According to ML-r2SCAN+U, PdVO<sub>4</sub>La (space group Pnma) (at 300 K) has a lattice thermal conductivity κ<sub>l</sub> in the absence of isotopic disorder of 3.13 W m⁻¹ K⁻¹.
At the ML-RPBE level, the (010) surface of Mn3Be4W3C8 (space group Cmcm) shows a RPBE ΔE<sub>ads</sub>(*H) of -0.31 eV.
According to ML-r2SCAN meta-GGA, a (111) slab of IrMo<sub>3</sub>Nb<sub>4</sub> (space group Pmmm) has an E<sub>surf</sub> of 2.95 J/m².
At the ML-r2SCAN+rVV10 level, Si<sub>0.8</sub>Ca<sub>0.07</sub>P<sub>0.07</sub>La<sub>0.06</sub>O<sub>x</sub> glass (remark: a learned potential made the glass) shows a formation energy of -3.00 eV per atom.
According to ML-r2SCAN+rVV10 with HSE06 band edges, GaN(110) [F-43m]/Ba<sub>2</sub>BiSbO<sub>6</sub>(10-11) [R-3] has a VBM of GaN relative to Ba<sub>2</sub>BiSbO<sub>6</sub> of -0.37 eV.
At the ML-r2SCAN meta-GGA level, the interchange of one Sn atom and one Nb atom in Sn<sub>2</sub>Nb (space group P6<sub>2</sub>22) (charge: 0) shows a total energy change on exchanging the positions of two nearby atoms of 2.85 eV.
According to ML-r2SCAN+U, Li9Mn7O16 (space group P-1) has a bulk modulus K of 107 GPa.
According to ML-RPBE, a (100) slab of TaTiSi<sub>4</sub>W<sub>4</sub> (space group I4/mmm) has a CO adsorption energy (RPBE) of -1.95 eV.